crystal  method  grain-boundary segregation free energy ΔG_seg [eV]
Cu host with I solute at T = 900 K  ML-r2SCAN  -1.25
Ni host with I solute at T = 650 K  ML-r2SCAN  -1.32
Ru host with Tl solute at T = 400 K  ML-r2SCAN  -0.99
Na in Mo at 450 K  ML-r2SCAN  -1.21
Pd host with Sc solute at T = 800 K  ML-r2SCAN  -0.05
Ag host with Br solute at T = 600 K  ML-r2SCAN  -0.53
Cu host with Sc solute at T = 750 K  ML-r2SCAN  -0.79
Pd in hcp Co at 600 K  ML-r2SCAN  -0.26
Rh host with Ca solute at T = 600 K  ML-r2SCAN  -1.22
Al host with C solute at T = 800 K  ML-r2SCAN  -0.45
Rh host with Ca solute at T = 550 K  ML-r2SCAN  -1.24
Al host with Mn solute at T = 750 K  ML-r2SCAN  -0.09
Ca in an hcp Co matrix (T = 400 K)  ML-r2SCAN  -1.40
Ru host with Hf solute at T = 650 K  ML-r2SCAN  -0.46
Cu host with Ba solute at T = 700 K  ML-r2SCAN  -2.29
Sn in Cu at 450 K  ML-r2SCAN  -0.63
Pt host with Ba solute at T = 600 K  ML-r2SCAN  -1.96
Rh host with B solute at T = 600 K  ML-r2SCAN  -1.18
Mo host with O solute at T = 750 K  ML-r2SCAN  -2.65
Al host with Cl solute at T = 800 K  ML-r2SCAN  -1.39
Ir host with H solute at T = 600 K  ML-r2SCAN  -0.57
Co in Pt at 900 K  ML-r2SCAN  0.05
S in Rh at 400 K  ML-r2SCAN  -1.62
La in Ag at 650 K  ML-r2SCAN  -0.92